Predictions of a model fitted to DFT for possibly hypothetical materials (not first-principles results):

At the ML-DFT (r2SCAN) level, Ca2Y4Si7O22 (space group Pca21) shows a conduction-band effective mass of 0.55 m0.